Surrogate-model predictions

Calculations on the complex formed by Ba substituting for Hf and Ag substituting for Hf (BaHf–AgHf) in m-HfO2 with ML-estimated DFT-HSE06 yield a binding energy (positive if they attract) (Fermi level at the host's own trapped hole's level) of 0.49 eV.